Estimated by a model fitted to DFT

Task: estimate the surrogate r²SCAN+rVV10 result for the Au(110) (Fm3̄m)/TaRu(111) (P4/mmm) interface.
Answer: separation work 4.07 J m-2

Q: What does surrogate r²SCAN+rVV10 give for the PdCu₃(100) (Pm3̄m)/ZrO₂(100) (P4₂/nmc) interface (remark: this method failed a lab check: work of separation)?
A: The separation work is 1.46 J m-2.